Estimates, from a fitted model

For each compound: ML-estimated band gap [eV]; ML-estimated low-frequency dielectric constant; ML-estimated Debye θ [K]; ML-estimated modulus of compression [GPa]; ML-estimated highest optical phonon frequency [cm-1]
Pd₂Tl₃Sr₃Rb₆F₁₉: 2.96 7.8 226 41 498
AlLi₃Sb₂: 1.28 14.7 315 36 365
Cr₂FeRbO₈ (C2/m, No. 12): 1.50 9.3 299 33 954
In₁.₈₄Bi₀.₁₆SiO₅ (Pnnm, No. 58): 4.37 13.4 453 140 1038
SnTe0.1Se0.9: 0.68 66 198 37 156
WYN₃ (C2/c, No. 15): 2.19 16.3 357 80 961
BiZnNaO₃: 2.52 16.1 272 52 632
CuCa₂SeO₆ (P2₁/c, No. 14): 2.71 10.1 423 90 862